compound; symmetry; case; theory; remark; result
TaON(11-1) with a WC(10-10) overlayer; -; -; ML-r2SCAN+rVV10; this method failed a lab check; work of separation 2.0 J/m²
RbPaWO6; Imma; temperature: 300; ML-DFT (r2SCAN); -; mean lattice thermal conductivity with one isotope of each element at 300 K by the Boltzmann equation in r2SCAN 1.8 W/(m K)